Machine-learning estimates for known or invented materials.

[ML-r2SCAN meta-GGA] Pt3Cd gate on amorphous HfSiO4 (remark: a learned potential made the glass; this method failed a lab check): effective metal work function = 4.77 eV
[an ML model of a dielectric-dependent hybrid with spin–orbit coupling] junction between β-Al0.5In0.25Ga1.25O3 and β-Al1.5Ga0.5O3 (substrate: β-Al0.75In0.25GaO3(010)) (remark: this method failed a lab check): Ev(first layer) - Ev(second layer) = 0.25 eV
[ML-r2SCAN meta-GGA] Ni2HfSn4 in R-3m: resistivity ρ at 300 K = 17.8 μΩ cm
[ML-r²SCAN+rVV10 with HSE06 band edges] Pt(111) on PdSe2(001) (remark: this method failed a lab check): n-type Schottky barrier height = 0.34 eV
[ML-r²SCAN with HSE06 band edges] orthorhombic CaGe2O5, substitutional bromine impurity at the oxygen site (Br_O), in the growth that favours it most (remark: further charges may be stable): formation energy (EF = Eg/2) = 2.29 eV
[ML-r2SCAN meta-GGA] NbPtSi on β-Ga2O3(-201): γ_int = 0.48 J/m2
[ML-r²SCAN with HSE06's shift] a-(Bi2O3)0.58(Ta2O5)0.42 (remark: a learned potential made the glass; this method failed a lab check): predicted Tauc gap = 3.84 eV
[ML-r²SCAN with HSE06 band edges] GaN(000-1)/Y3Si5 interface (remark: this method failed a lab check): n-type Schottky barrier height = 0.06 eV
[ML-r²SCAN+rVV10] bilayer HfNI (remark: this method failed a lab check): work of adhesion = 0.277 J/m2
[ML-r²SCAN+rVV10 with HSE06 band edges] Ia-3 La2O3(110) on F-43m InSb(100): Ev(film) - Ev(substrate) = -2.79 eV
[ML-r²SCAN+rVV10 with HSE06 band edges] ScNiSb(110) grown on IrF3(0001): Ev(film) - Ev(substrate) = 1.51 eV
[ML-r2SCAN meta-GGA] Ca2ScZn9AgRh in P-62m: formation energy from the elements = -0.29 eV atom⁻¹